ML estimates for possibly hypothetical materials.

ML-r2SCAN+rVV10 run on amorphous La62Zr38 oxide (remark: a learned potential made the glass) finished: elastic modulus (E) = 96 GPa
ML-r2SCAN+rVV10 run on melt-quenched amorphous SiBLaON (21.5 at.% Si, 11.2 at.% B, 8.7 at.% La, 30.5 at.% O and 28.2 at.% N) (remark: a learned potential made the glass) finished: elastic modulus (E) = 101 GPa
ML-r2SCAN+rVV10 run on amorphous C6Si52S36Te6 (remark: a learned potential made the glass) finished: elastic modulus (E) = 42 GPa
ML-r2SCAN run on a-Co-P-Ta (15 at.% P and 15 at.% Ta, balance Co) (remark: a learned potential made the glass; the modulus is about 15% above a fully relaxed glass's) finished: elastic modulus (E) = 176 GPa
ML-r2SCAN run on a-Mo-B-Co-W (39 at.% B, 8 at.% Co and 5 at.% W, balance Mo) (remark: a learned potential made the glass; the modulus is about 15% above a fully relaxed glass's) finished: elastic modulus (E) = 266 GPa
ML-r2SCAN run on a-Co-P-Si-Ti (26 at.% P, 9 at.% Si and 9 at.% Ti, balance Co) (remark: a learned potential made the glass; the modulus is about 15% above a fully relaxed glass's) finished: elastic modulus (E) = 183 GPa
ML-r2SCAN run on a-Pd-Fe-Ti (32 at.% Fe and 21 at.% Ti, balance Pd) (remark: a learned potential made the glass; the modulus is about 15% above a fully relaxed glass's) finished: elastic modulus (E) = 101 GPa
ML-r2SCAN+rVV10 run on amorphous Ta94Pt6 oxynitride with 52% N (remark: a learned potential made the glass) finished: elastic modulus (E) = 142 GPa
ML-r2SCAN run on a-Fe-Co-Zr-B (9 at.% Co, 9 at.% Zr and 9 at.% B, balance Fe) (remark: a learned potential made the glass; the modulus is about 15% above a fully relaxed glass's) finished: elastic modulus (E) = 140 GPa
ML-r2SCAN+rVV10 run on amorphous Zn24Sb15Te61 (remark: a learned potential made the glass) finished: elastic modulus (E) = 25 GPa
ML-r2SCAN+rVV10 run on melt-quenched amorphous zirconium hafnium magnesium tellurium oxide (Zr0.62Hf0.17Mg0.14Te0.07O1.86) (remark: a learned potential made the glass) finished: elastic modulus (E) = 130 GPa
ML-r2SCAN+rVV10 run on melt-quenched amorphous Te-Ge-Sn (18 at.% Ge and 12 at.% Sn, balance Te) (remark: a learned potential made the glass) finished: elastic modulus (E) = 23 GPa
ML-r2SCAN+rVV10 run on melt-quenched amorphous Te-Sb-Sn (19 at.% Sb and 6 at.% Sn, balance Te) (remark: a learned potential made the glass) finished: elastic modulus (E) = 21 GPa
ML-r2SCAN+rVV10 run on melt-quenched amorphous HfTaON (25.5 at.% Hf, 13.7 at.% Ta, 12.2 at.% O and 48.7 at.% N) (remark: a learned potential made the glass) finished: elastic modulus (E) = 170 GPa
ML-r2SCAN+rVV10 run on melt-quenched amorphous BYSiAlON (14.1 at.% B, 12.4 at.% Y, 7.9 at.% Si, 7 at.% Al, 44 at.% O and 14.7 at.% N) (remark: a learned potential made the glass) finished: elastic modulus (E) = 102 GPa
ML-r2SCAN run on a-Fe-B-Co-Cr (38 at.% B, 14 at.% Co and 6 at.% Cr, balance Fe) (remark: a learned potential made the glass; the modulus is about 15% above a fully relaxed glass's) finished: elastic modulus (E) = 219 GPa